Rough figures, taken from calculations and perturbed at random

The V_Ga–As_N complex in wurtzite GaN (P6₃mc) was studied in approximate HSE06 (remark: As_N–v_Ga(0) can rearrange into a lower defect; As_N–v_Ga can rearrange into a lower defect), where its E_bind (> 0 is attractive) for (As_N–V_Ga)⁰ from As_N⁰ + V_Ga⁰ equals 4.19 eV.
The Si_Ga–Si_Ga complex in zinc-blende GaP was studied in approximate HSE06, where its E_bind (> 0 is attractive) for (Si_Ga–Si_Ga)⁺ from Si_Ga⁺ + Si_Ga⁺ + e⁻ equals 0.16 eV.
Within approximate HSE06, the N_O–F_O complex in polar orthorhombic HfO₂ (Pca2₁) (remark: F_O–N_O(+5) may not be converged) is found to have an E_bind (> 0 is attractive) for (F_O–N_O)⁵⁺ from F_O⁺ + N_O⁴⁺ of -0.29 eV.
Within approximate HSE06, Al on Hf's site next to a vacancy of O in HfZrO4 (Pc) (an ordered alloy) is found to have an E_bind (> 0 is attractive) for (Al_Hf–V_O)³⁻ from Al_Hf⁻ + V_O²⁻ of -0.43 eV.
The Li_Al–Ga_Al complex in w-AlN was studied in approximate HSE06, where its E_bind (> 0 is attractive) for (Ga_Al–Li_Al)⁻ from Ga_Al⁰ + Li_Al⁻ equals -0.37 eV.
The S_As–Be_Ga complex in CuAu-I ordered In₀.₅Ga₀.₅As (an ordered alloy) was studied in approximate HSE06, where its E_bind (> 0 is attractive) for Fermi energy at the conduction band edge equals 0.27 eV.
The V_C–Al_C complex in diamond (C) was studied in approximate HSE06, where its E_bind (> 0 is attractive) for (Al_C–V_C)⁻ from Al_C⁻ + V_C⁰ equals 6.95 eV.
The V_Si–S_C complex in 4H-SiC (P6₃mc) was studied in approximate HSE06 (remark: S_C–v_Si can rearrange into a lower defect; v_Si can rearrange into a lower defect), where its E_bind (> 0 is attractive) for (S_C–V_Si)²⁻ from S_C⁺ + V_Si³⁻ equals 5.84 eV.
Within approximate HSE06, the Ti_Si–Si_N complex in beta-Si₃N₄ is found to have an E_bind (> 0 is attractive) for Fermi energy at the valence band edge of 3.84 eV.
Within approximate HSE06, the Ti_Ga–Ca_Ga complex in beta-Ga₂O₃ (C2/m) is found to have an E_bind (> 0 is attractive) for Fermi energy at the conduction band edge of -0.12 eV.
Within approximate HSE06, the Y_Al–Mg_Al complex in alpha-Al₂O₃ is found to have an E_bind (> 0 is attractive) for neutral defects of 0.41 eV.
As on Si's site next to interstitial Si in diamond cubic Si (Fd-3m) was studied in approximate HSE06 (remark: As_Si–Si_i(-1) has rearranged away from the named sites), where its E_bind (> 0 is attractive) for (As_Si–Siᵢ)⁻ from As_Si⁺ + Siᵢ⁻ + e⁻ equals 1.92 eV.